crystal; symmetry; functional; remark; result
amorphous Ge₂₂P₃₇Te₄₁ (at.%); -; ML-r2SCAN+rVV10; a learned potential made the glass; mass density (ρ) 4.66 g/cm^3
ML BiOCl on a ZrN(100) electrode; -; ML-r2SCAN+rVV10; -; unrelaxed work of separation W_sep 0.99 J/m^2
MgV₂Si₄O₁₀F₂; C2/m; ML-r²SCAN; without LO-TO splitting; highest-frequency Γ mode without LO–TO splitting 1125 cm-1
TiTe₂(0001) [P3̄m1] on BiF₃(100) [Pnma]; -; ML-r2SCAN+rVV10 with HSE06 band edges; this method failed a lab check; n-type Schottky barrier height 1.86 eV